# Estimates from a network trained on simulations for known or invented materials

We ran ML-r2SCAN with HSE06 band edges on Au3Cu on ZnS(001) (remark: this method failed a lab check) and found that its Schottky barrier Φ_n is 1.72 eV.
When an YAg contact on β-Ga2O3(001) is calculated with ML-r2SCAN with HSE06 band edges (remark: this method failed a lab check), the Schottky barrier Φ_n is -0.09 eV.
We ran ML-r2SCAN with HSE06 band edges on a Ta2B contact on ZnO(10-10) (remark: this method failed a lab check) and found that its Schottky barrier Φ_n is -0.15 eV.
We ran ML-r2SCAN with HSE06 band edges on an YPt3 contact on CdZnTe2(110) (remark: this method failed a lab check) and found that its Schottky barrier Φ_n is 0.52 eV.
When a Ni2Ge contact on Si(111) is calculated with ML-r2SCAN with HSE06 band edges (remark: this method failed a lab check), the Schottky barrier Φ_n is 0.51 eV.
We ran ML-r2SCAN with HSE06 band edges on MoIr on 4H-SiC(0001) (remark: this method failed a lab check) and found that its Schottky barrier Φ_n is 1.58 eV.
When a Ru2Si contact on 6H-SiC(000-1) is calculated with ML-r2SCAN with HSE06 band edges (remark: this method failed a lab check), the Schottky barrier Φ_n is 1.09 eV.
We ran ML-r2SCAN with HSE06 band edges on an YIr contact on ZnO(0001) (remark: this method failed a lab check) and found that its Schottky barrier Φ_n is -0.54 eV.